At the ML-r²SCAN level, Sc₄MoB₄O₃ (space group P3̄m1) shows a θCW of 34 K.

At the ML-r²SCAN level, TaSePt2 (space group P4/mmm) shows an Im ε_inter at ħω = 5 eV of 10.

At the ML-r2SCAN+rVV10 level, KBa₆AgAs₂N (space group P4/mmm) shows an absorptance averaged over the solar spectrum in the opaque limit of 68 %.

According to ML-r²SCAN, Hf₄CoGa₁₂ (space group Im3̄m) has an E_form (SOC) of -0.4 eV/atom.

At the ML-r²SCAN level, Cs3AsO4 (space group P63) shows an e⁻ polaron eff. mass of 1.1 m_e.

At the ML-r²SCAN level, Y₂CuNi (space group Pnma) shows a 700–1350 nm absorption cross section per volume of a sphere in water in the small-particle limit of 5.2 μm²/μm³.

According to ML-r²SCAN, Zr₂Y₂Ga (space group P4₂/mnm) has an Im ε_inter at ħω = 2 eV of 20.

According to ML-r²SCAN, TiLaRh (space group Cmcm) has a DOS at the Fermi level (SOC included) of 0.9 per eV per atom.

At the ML-r2SCAN+rVV10 shifted to the HSE06 gap level, SnSb4Se8 (space group F-43m) shows a refractive index at 589 nm of 4.5.

At the ML-r²SCAN level, BaCoPaS₃ (space group Cmcm) shows a crystallographic density Dx of 6.3 g/cc.

At the ML-r²SCAN level, ZrTaO₄F (space group C2/m) (at 300 K) shows a median free path ℓ of the phonons that carry heat of 12 nm.

At the ML-r²SCAN level, CdIn₄As₄P₄S₁₅ (space group Cc) (at 300 K) shows a Wigner coherence term as a percentage of total κL of 32.

According to ML-r2SCAN+U shifted to the HSE06 gap, Ba₂NbSi₂O₇Cl (space group P4bm) has a long-wavelength index of refraction of 1.8.

At the ML-r²SCAN level, Ga4HgSbAs3O10 (space group P-4m2) shows a phonon free energy at 600 K of -78 meV atom⁻¹.

At the ML-r²SCAN level, Zr₆Al₆Zn₄NiPt (space group Pm3̄m) shows a R at the reflectance dip of 48 %.

According to ML-r²SCAN, TaVN2 (space group P4/mmm) has an estimated electronic band gap Eg with SOC included of 0.0 eV.

According to ML-r²SCAN, Ca6Cu5Zn (space group Immm) has a highest plasma frequency ωp in any direction of 5.6 eV.

According to ML-r²SCAN, Sc₂Ni₂Zn (space group C2/c) has an optical reflectivity R at 450 nm of 53 %.

At the ML-r2SCAN+rVV10 with HSE06 band edges level, tungsten disilicide (101) [I4/mmm]/cadmium sulfide (110) [F4̄3m] (remark: this method failed a lab check) shows a Schottky barrier to the valence band of 2.1 eV.

According to ML-r2SCAN+U shifted to the HSE06 gap, MgCrB₃O₇ (space group Cmme) has a refractive index for 589 nm light polarised parallel to the c-axis of 1.8.

At the ML-r²SCAN level, holmium hydride oxide (HoHO) (space group F4̄3m) shows a reflectivity below the band gap of 0.13.

At the ML-r2SCAN+U and HSE06 level, HfCo₂O₆ (space group Cm) shows a max. piezo charge constant d (shear mode) of 12 pC/N.

At the ML-r2SCAN+rVV10 level, Sr2Au2Hf (space group Cmmm) shows a K/G of 2.4.

According to ML-r2SCAN+rVV10, LaCa2Zn2Si2 (space group R-3m) has a transverse elastic wave velocity vt of 2.9 km/s.